# ML estimates for known or invented materials

With ML-r2SCAN, we obtain for Si32.2Ca6.8Mg3.4O23.6N34 glass (remark: a learned potential made the glass) a static dielectric constant of 8.9.

With ML-r2SCAN, we obtain for W22.1Zr3.9O74 glass (remark: a learned potential made the glass) a static dielectric constant of 11.7.

Calculations on GaSbSe glass (atomic ratio Ga:Sb:Se = 24:36:40) with ML-r2SCAN (remark: a learned potential made the glass) yield a static dielectric constant of 23.7.

With ML-r2SCAN, we obtain for GaSbSe glass (atomic ratio Ga:Sb:Se = 30:8:62) (remark: a learned potential made the glass) a static dielectric constant of 14.5.

Calculations on amorphous Si21Sb18Se51S10 with ML-r2SCAN (remark: a learned potential made the glass) yield a static dielectric constant of 10.3.

With ML-r2SCAN, we obtain for Al28.3K10Ga3.1Zr2.2O56.4 glass (remark: a learned potential made the glass) a static dielectric constant of 8.2.

With ML-r2SCAN, we obtain for Y19.5Ta14.7O65.9 glass (remark: a learned potential made the glass) a static dielectric constant of 19.5.

Calculations on B15.1Si11.7Y10.9O62.3 glass with ML-r2SCAN (remark: a learned potential made the glass) yield a static dielectric constant of 7.8.

With ML-r2SCAN, we obtain for amorphous N63B37 oxide (remark: a learned potential made the glass) a static dielectric constant of 6.08.

Calculations on HfGeTeS glass (atomic ratio Hf:Ge:Te:S = 28:22:40:10) with ML-r2SCAN (remark: a learned potential made the glass) yield a static dielectric constant of 21.2.

With ML-r2SCAN, we obtain for Si20.5Al7.1Nb5.6Zr4.1O40.8N22 glass (remark: a learned potential made the glass) a static dielectric constant of 10.1.

Calculations on Pb20.2Ti9.3La8.1W2.8O59.5 glass with ML-r2SCAN (remark: a learned potential made the glass) yield a static dielectric constant of 21.9.